Estimates for ideal, clean interfaces

P63/mmc Be(10-11) on P63/mmc Ti2InN(0001) was studied in estimated r2SCAN+rVV10, where its work of separation W_sep equals 4.46 J/m².
orthorhombic K₂S₃ (100) with a bcc Cr (110) overlayer was studied in estimated r2SCAN+rVV10 (remark: this method failed a lab check: work of separation), where its work of separation W_sep equals 2.64 J/m².
Within estimated r2SCAN+rVV10, P63/mmc Tm(10-11) on Fm-3m NiSi2(111) is found to have a work of separation W_sep of 3.56 J/m².
tetragonal Pt₃Ge (101) with a hexagonal La (0001) overlayer was studied in estimated r2SCAN+rVV10, where its work of separation W_sep equals 3.83 J/m².
Within estimated r2SCAN+rVV10, cubic Ca₃SnO (100) with a tetragonal BaS₃ (001) overlayer is found to have a work of separation W_sep of 1.5 J/m².
Within estimated r2SCAN+rVV10, monoclinic NbAs₂ (20-1) with an orthorhombic Pd₃S (001) overlayer is found to have a work of separation W_sep of 2.42 J/m².
Fm-3m TaC(100) on Fm-3m Ag(110) was studied in estimated r2SCAN+rVV10, where its work of separation W_sep equals 1.62 J/m².
P4/nmm HfSiS(001) on P42/nmc ZrO2(100) was studied in estimated r2SCAN+rVV10 (remark: this method failed a lab check: work of separation), where its work of separation W_sep equals 0.8 J/m².
Within estimated r2SCAN+rVV10, P-6m2 WN(10-12) on P-3m1 Sc2C(10-10) is found to have a work of separation W_sep of 4.8 J/m².
I4/mmm In(001) on R-3m Y2C(10-14) was studied in estimated r2SCAN+rVV10, where its work of separation W_sep equals 1.81 J/m².
Within estimated r2SCAN+rVV10, tetragonal Ba₃SiO₅ (001) with a CsCl-type NdZn (100) overlayer (remark: this method failed a lab check: work of separation) is found to have a work of separation W_sep of 1.15 J/m².
Within estimated r2SCAN+rVV10, orthorhombic Ta₃N₅ (001) with a D88 Ti₅Si₃ (10-10) overlayer (remark: this method failed a lab check: work of separation) is found to have a work of separation W_sep of 3.75 J/m².
Within estimated r2SCAN+rVV10, rock-salt LiF (100) with a cubic LaS (100) overlayer (remark: this method failed a lab check: work of separation) is found to have a work of separation W_sep of 0.52 J/m².
Within estimated r2SCAN+rVV10, cubic Mg₂Sn (111) with a chalcopyrite MgGeP₂ (001) overlayer is found to have a work of separation W_sep of 1.18 J/m².
Immm LiC(011) on Fm-3m SrF2(111) was studied in estimated r2SCAN+rVV10, where its work of separation W_sep equals 0.46 J/m².
Within estimated r2SCAN+rVV10, cubic ScPd₃ (110) with a cubic LaRh₂ (110) overlayer is found to have a work of separation W_sep of 3.86 J/m².
cubic ZrO₂ (110) with a hexagonal La (0001) overlayer was studied in estimated r2SCAN+rVV10 (remark: this method failed a lab check: work of separation), where its work of separation W_sep equals 1.79 J/m².
Fm-3m Au(100) on P42/mnm V8N(100) was studied in estimated r2SCAN+rVV10, where its work of separation W_sep equals 4.28 J/m².
Cmc21 Si2N2O(110) on Pnma SrCaSn(100) was studied in estimated r2SCAN+rVV10, where its work of separation W_sep equals 2.36 J/m².
Within estimated r2SCAN+rVV10, Ti(0001) on Li-ended LiAlO2(101) (γ-LiAlO2 structure) (remark: this method failed a lab check: a work of adhesion's change between two substrates) is found to have a work of separation W_sep of 1.35 J/m².
TaN (11-20) (P-6m2) with a CrB-type TaB (001) overlayer was studied in estimated r2SCAN+rVV10, where its work of separation W_sep equals 3.83 J/m².
a CuZn (110) coating on scheelite-structured LiYF₄ (101) was studied in estimated r2SCAN+rVV10 (remark: this method failed a lab check: a work of adhesion's change between two substrates), where its work of separation W_sep equals 0.38 J/m².
B₂₇-TiB (001) with a NaCl-type TbTe (100) overlayer was studied in estimated r2SCAN+rVV10, where its work of separation W_sep equals 1.95 J/m².
R-3m PtCoO2(0001) on F-43m GaSb(111)B was studied in estimated r2SCAN+rVV10 (remark: this method failed a lab check: work of separation), where its work of separation W_sep equals 4.2 J/m².
Within estimated r2SCAN+rVV10, rhombohedral Pt₃Te₄ (0001) with an orthorhombic NiGe (101) overlayer is found to have a work of separation W_sep of 1.38 J/m².
Within estimated r2SCAN+rVV10, hexagonal TlInS₂ (0001) with an orthorhombic Ti₉Se₂ (100) overlayer (remark: this method failed a lab check: work of separation) is found to have a work of separation W_sep of 1.59 J/m².
Within estimated r2SCAN+rVV10, orthorhombic PtGe₂ (101) with an orthorhombic V₆Si₅ (011) overlayer is found to have a work of separation W_sep of 2.54 J/m².
bcc Cr (100) with an orthorhombic SrNbO₃ (010) overlayer was studied in estimated r2SCAN+rVV10, where its work of separation W_sep equals 3.62 J/m².
Within estimated r2SCAN+rVV10, cubic Cu₃TaSe₄ (100) with a fcc Pb (100) overlayer (remark: this method failed a lab check: work of separation) is found to have a work of separation W_sep of 0.74 J/m².
cubic BaS (100) with a cubic GaP (110) overlayer was studied in estimated r2SCAN+rVV10, where its work of separation W_sep equals 0.42 J/m².
Within estimated r2SCAN+rVV10, cubic BaMoO₃ (100) with a rock-salt TbAs (100) overlayer is found to have a work of separation W_sep of 2.4 J/m².
Within estimated r2SCAN+rVV10, cubic Fe (100) with a rhombohedral NiS (11-20) overlayer is found to have a work of separation W_sep of 2.91 J/m².